BaCaSiO4 (Pnma), Al on Ba's site, in the growth that favours it most by ML-r2SCAN with HSE06 band edges (remark: further charges may be stable) → formation energy with the Fermi level at midgap 2.0 eV
Cu₂InGaS₄ (I4̄, no. 82), Cu-on-In antisite (Cu(In)), in the growth that favours it most by ML-r2SCAN with HSE06 band edges (remark: further charges may be stable) → formation energy with the Fermi level at midgap 0.2 eV
niocalite Ca₇NbSi₄O₁₇F, H at an interstitial site (Hᵢ), in the growth that favours it most by ML-r2SCAN with HSE06 band edges (remark: further charges may be stable) → formation energy with the Fermi level at midgap 0.6 eV
Nd₂Mn₂O₇ (Fd3̄m, no. 227), Ca substitutional on Nd (Ca(Nd)), in the growth that favours it most by ML-r2SCAN with HSE06 band edges (remark: further charges may be stable) → formation energy with the Fermi level at midgap 0.6 eV
RbPt2Te3 (R-3m), Br on Te's site, in the growth that favours it most by ML-r2SCAN+rVV10 with HSE06 band edges (remark: further charges may be stable) → formation energy with the Fermi level at midgap 1.7 eV
RbCr3S5 (C2/m), Li on Cr's site, in the growth that favours it most by ML-r2SCAN+rVV10 with HSE06 band edges (remark: further charges may be stable) → formation energy with the Fermi level at midgap 1.1 eV
HfS₂ (hafnium disulfide) (P3̄m1, no. 164), Pt substitutional on Hf (Pt(Hf)), in the growth that favours it most by ML-r2SCAN+rVV10 with HSE06 band edges (remark: further charges may be stable) → formation energy with the Fermi level at midgap 1.3 eV
M-LiTa₃O₈, Cl substitutional on O (Cl(O)), in the growth that favours it most by ML-r2SCAN with HSE06 band edges (remark: further charges may be stable) → formation energy with the Fermi level at midgap -0.1 eV
TiSiO₄ (titanium orthosilicate) (F4̄3m, no. 216), O interstitial (Oᵢ), in the growth that favours it most by ML-r2SCAN with HSE06 band edges (remark: further charges may be stable) → formation energy with the Fermi level at midgap 2.5 eV
Ga₃InO₆ (P1̄, no. 2), In vacancy (V(In)), in the growth that favours it most by ML-r2SCAN with HSE06 band edges (remark: further charges may be stable) → formation energy with the Fermi level at midgap 5.9 eV
BeAlGeH₅N₁₀ (I4̄, no. 82), Ni substitutional on Ge (Ni(Ge)), in the growth that favours it most by ML-r2SCAN with HSE06 band edges (remark: further charges may be stable) → formation energy with the Fermi level at midgap 2.3 eV
Ag2ZnSnTe4 (I-4), Li on Zn's site, in the growth that favours it most by ML-r2SCAN+rVV10 with HSE06 band edges (remark: further charges may be stable) → formation energy with the Fermi level at midgap 0.1 eV
Hg₂CdSeS₂ (Cmc2₁, no. 36), S vacancy (V(S)), in the growth that favours it most by ML-r2SCAN with HSE06 band edges (remark: further charges may be stable) → formation energy with the Fermi level at midgap 0.6 eV
Cs₈YSn₈Sb₇Te₂₄ (P2₁/c, no. 14), Mg at an interstitial site (Mgᵢ) by an ML model of the study of a defect (r2SCAN+rVV10, against HSE06's band edges) (remark: further charges may be stable) → mid-gap defect formation energy in the most favourable chemical-potential limit 1.8 eV
CdTe (cadmium telluride) (P6₄22, no. 181), Bi substitutional on Te (Bi(Te)), in the growth that favours it most by ML-r2SCAN+rVV10 with HSE06 band edges (remark: further charges may be stable) → formation energy with the Fermi level at midgap 0.8 eV
Y₂O₃ (yttrium oxide) (Ia3̄, no. 206), Y interstitial (Yᵢ), in the growth that favours it most by ML-r2SCAN with HSE06 band edges (remark: further charges may be stable) → formation energy with the Fermi level at midgap -0.3 eV
stillwellite-type LaSiBO₅ (P3₁21, no. 152), S substitutional on O (S(O)), in the growth that favours it most by ML-r2SCAN with HSE06 band edges (remark: further charges may be stable) → formation energy with the Fermi level at midgap 1.9 eV
CaSnO3 (Imma), Nb on Sn's site by an ML model of the study of a defect (r2SCAN, against HSE06's band edges, with one trapped carrier's self-interaction removed) (remark: further charges may be stable) → mid-gap defect formation energy in the most favourable chemical-potential limit -0.6 eV
Ba4Ga2O7 (P21/c), Sn on Ga's site, in the growth that favours it most by ML-r2SCAN with HSE06 band edges (remark: further charges may be stable) → formation energy with the Fermi level at midgap 0.5 eV
CaSiN₂ (calcium silicon nitride) (Cmce, no. 64), O substitutional on N (O(N)), in the growth that favours it most by ML-r2SCAN with HSE06 band edges (remark: further charges may be stable) → formation energy with the Fermi level at midgap 0.8 eV
Ge(TeO3)2 (P21/c), N on O's site, in the growth that favours it most by ML-r2SCAN with HSE06 band edges (remark: further charges may be stable) → formation energy with the Fermi level at midgap 3.5 eV
In₃AsS₂ (Pmma, no. 51), S interstitial (Sᵢ), in the growth that favours it most by ML-r2SCAN+rVV10 with HSE06 band edges (remark: further charges may be stable) → formation energy with the Fermi level at midgap 1.5 eV
LiCe3S6 (Cmc21), S vacancy, in the growth that favours it most by ML-r2SCAN+rVV10 with HSE06 band edges (remark: further charges may be stable) → formation energy with the Fermi level at midgap 0.3 eV
Mg3CdTe4 (P-43m), Li on Cd's site, in the growth that favours it most by ML-r2SCAN+rVV10 with HSE06 band edges (remark: further charges may be stable) → formation energy with the Fermi level at midgap 0.2 eV
Y₂NHCl₂ (Ibam, no. 72), S substitutional on Cl (S(Cl)) by an ML model of the study of a defect (r2SCAN, against HSE06's band edges) (remark: further charges may be stable) → mid-gap defect formation energy in the most favourable chemical-potential limit 1.1 eV
Mg2CdZnO4 (I-42m), Rh on Mg's site, in the growth that favours it most by ML-r2SCAN+rVV10 with HSE06 band edges (remark: further charges may be stable) → formation energy with the Fermi level at midgap 1.3 eV
TlSi₃As₃ (P6₃/m, no. 176), Ag at an interstitial site (Agᵢ), in the growth that favours it most by ML-r2SCAN+rVV10 with HSE06 band edges (remark: further charges may be stable) → formation energy with the Fermi level at midgap 0.8 eV
Zn₇Co₂Rh₂Se₁₂ (P2, no. 3), Co-on-Se antisite (Co(Se)), in the growth that favours it most by ML-r2SCAN+rVV10 with HSE06 band edges (remark: further charges may be stable) → formation energy with the Fermi level at midgap 2.8 eV
SrGaTaO5 (C2/c), Li on Sr's site, in the growth that favours it most by ML-r2SCAN with HSE06 band edges (remark: further charges may be stable) → formation energy with the Fermi level at midgap 1.0 eV
Ga3AsTe2Se (Pmm2), Ga vacancy, in the growth that favours it most by ML-r2SCAN+rVV10 with HSE06 band edges (remark: further charges may be stable) → formation energy with the Fermi level at midgap 1.5 eV
Mg₂HgSe₃ (Cc, no. 9), Li substitutional on Mg (Li(Mg)), in the growth that favours it most by ML-r2SCAN+rVV10 with HSE06 band edges (remark: further charges may be stable) → formation energy with the Fermi level at midgap 0.4 eV
Ba₄MgSi₂N₆ (Fddd, no. 70), O substitutional on N (O(N)), in the growth that favours it most by ML-r2SCAN with HSE06 band edges (remark: further charges may be stable) → formation energy with the Fermi level at midgap 0.1 eV